Surrogate-model predictions

The V_Hf-Be_i complex in ferroelectric orthorhombic HfO2 was studied in estimated HSE06 (remark: shallow levels aren't counted), where its -2/-4 charge-state transition energy above the VBM equals 5.58 eV.

Within surrogate HSE06, germanium in place of one silicon atom next to a P_Si substitution in SiGe, ordered as zinc blende (the real alloy is random) is found to have a binding energy evaluated at mid-gap of 0.01 eV.

Within ML-HSE06, a complex of a single Ti atom replacing W and one P atom in place of a host Se atom at nearest-neighbour separation in bulk 2H-WSe2 is found to have a neutral-state association energy of 0.2 eV.

An extra, interstitial Cr atom beside a Be_i interstitial in bixbyite In2O3 was studied in ML-estimated HSE06, where its binding energy (positive if they attract) (Be_i(+2) + Cr_i(0) + e⁻ → Be_i–Cr_i(+1)) equals 0.48 eV.

Within ML-HSE06, the Fe_i-Fe_i complex in diamond cubic Si (space group Fd-3m) is found to have a binding energy of the 0 complex of 0.35 eV.

Within ML-estimated HSE06, a N_O substitution beside Be at an In site in InGaZnO4 (space group P2/m) (an ordered alloy) is found to have an association energy for Be_In(0) + N_O(+4) → Be_In–N_O(+4) of 2.82 eV.

Within surrogate HSE06, mobile interstitial C in charge state 0 in HfSiO4 (zircon-type) is found to have a hopping barrier for long-range diffusion of 1.75 eV.

Cl substituting for O adjacent to F substituting for O in ZrSiO4 (space group I41/amd) was studied in ML-HSE06 (remark: shallow levels aren't counted), where its 0/-2 ionization level above the VBM equals 5.99 eV.

Within surrogate HSE06, a Sn atom occupying an Al site next to a vacant Al site in α-Al2O3 (remark: shallow levels aren't counted) is found to have a transition level above valence band (-1/-2) of 1.6 eV.

The B_Si-C_N complex in β-Si3N4 was studied in ML-estimated HSE06 (remark: shallow levels aren't counted), where its (-1/-2) level measured from the valence band maximum equals 3.25 eV.

A nearest-neighbor pair of the carbon vacancy and bismuth replacing a carbon atom in 3C-SiC (space group F-43m) was studied in surrogate HSE06, where its binding energy (positive if they attract) (Bi_C(0) + v_C(0) → Bi_C–v_C(0)) equals 2.59 eV.

The nearest-neighbour pair of K at an interstitial site and substitutional Bi on the C site in C (space group Fd-3m) was studied in estimated HSE06 (remark: shallow levels aren't counted), where its 0/-1 thermodynamic level (from VBM) equals 5.24 eV.

The +2 state of vacancy-assisted C on O sites (with V_O) in ZrO2 (monoclinic) was studied in ML-predicted r2SCAN, where its kinetic barrier to long-range diffusion equals 2.24 eV.

Within surrogate HSE06, a C atom occupying an In site next to substitutional C on the P sublattice in zinc-blende InP (space group F-43m) is found to have a binding energy (positive if they attract) (C_In(+1) + C_P(-1) → C_In–C_P(0)) of 0.75 eV.

A complex of Si at a site normally held by Ga and Ag at a site normally held by Ga at nearest-neighbour separation in monoclinic Ga2O3 was studied in ML-estimated HSE06 (remark: shallow levels aren't counted), where its 0/-1 ionization level above the VBM equals 1.64 eV.

An extra, interstitial lithium atom beside interstitial chlorine in diamond-cubic Ge (space group Fd-3m) was studied in estimated HSE06 (remark: shallow levels aren't counted), where its ε(+1/0) − E_V equals 0.59 eV.